Rough figures, taken from calculations and perturbed at random.

In this work, the segregation energy (from the interior of Si0.5Ge0.5) for Zn in place of Ge or Si at the interface of Si0.5Ge0.5 on Si(110) (1.19×10¹⁴ per cm²) (remark: the alloy is an ordered stand-in) at the approximate r²SCAN level is about 0.06 eV.
The approximate r²SCAN segregation energy (from the interior of GaAs) for B in place of Ga or In at the interface of In0.5Ga0.5P on GaAs(001) (1.56×10¹⁴ per cm²) is about -0.06 eV.
Going by approximate r²SCAN, the segregation energy (from the interior of In0.5Ga0.5As) for the copper interstitial at the interface between In₀.₅Al₀.₅As and the In₀.₅Ga₀.₅As(001) substrate (at a coverage of 0.72 × 10¹⁴ atoms cm⁻²) should be about -0.02 eV.
For the copper interstitial at the interface between InAs and the GaSb(001) substrate (at a coverage of 1.33 × 10¹⁴ atoms cm⁻²), the segregation energy (from the interior of InAs) at the approximate HSE06 level of theory is 0.0 eV.
Entry for Bi_As or Bi_P at the In₀.₅Ga₀.₅As/InP(001) interface (at a coverage of 1.43 × 10¹⁴ atoms cm⁻²): approximate r²SCAN segregation energy (from the interior of InP) = about 0.0 eV.
In this work, the segregation energy (from the interior of Si) for an interfacial S_Ge or S_Si defect in the Si₀.₅Ge₀.₅/Si(111) heterostructure (at a coverage of 1.95 × 10¹⁴ atoms cm⁻²) (remark: the alloy is an ordered stand-in) at the approximate HSE06 level is -0.09 eV.
As for S_Ge or S_Si at the Ge/Si(001) interface (at a coverage of 1.69 × 10¹⁴ atoms cm⁻²), the segregation energy (from the interior of Si) with approximate r²SCAN comes out at 0.06 eV.
Question: For O_P at the In₀.₅Al₀.₅P/In₀.₅Ga₀.₅P(001) interface (at a coverage of 1.55 × 10¹⁴ atoms cm⁻²), what is the segregation energy (from the interior of In0.5Ga0.5P) in approximate r²SCAN? Answer: -0.84 eV.
The segregation energy (from the interior of Si) obtained with approximate r²SCAN for Pb_Ge or Pb_Si at the Ge/Si(001) interface (at a coverage of 1.69 × 10¹⁴ atoms cm⁻²) is -0.1 eV.
[approximate r²SCAN] The segregation energy (from the interior of GaAs) for C_As at the In₀.₂₅Ga₀.₇₅As/GaAs(001) interface (at a coverage of 0.78 × 10¹⁴ atoms cm⁻²) is -0.12 eV.
The approximate HSE06 value of the segregation energy (from the interior of Ge) for Bi_Ge or Bi_Si at the Ge/Si(110) interface (at a coverage of 1.59 × 10¹⁴ atoms cm⁻²) is 0.06 eV.
For O as an interstitial at the interface of Ge on Si(001) (1.69×10¹⁴ per cm²) (remark: a nearly equal site gives another shift), the approximate HSE06 segregation energy (from the interior of Ge) is -1.70 eV.
Approximate r²SCAN | Sb in place of As or P at the interface of In0.5Ga0.5As on InP(001) (1.43×10¹⁴ per cm²) | segregation energy (from the interior of In0.5Ga0.5As) | about 0.0 eV
Approximate r²SCAN puts the segregation energy (from the interior of Ge) for carbon occupying the germanium site at the interface of GaAs grown on (110)-oriented germanium (at a coverage of 0.73 × 10¹⁴ atoms cm⁻²) at -0.2 eV.
The short answer is that the approximate r²SCAN segregation energy (from the interior of GaN) for O_N at the Al₀.₂₅Ga₀.₇₅N/GaN(0001) interface (at a coverage of 0.95 × 10¹⁴ atoms cm⁻²) is 0.0 eV.
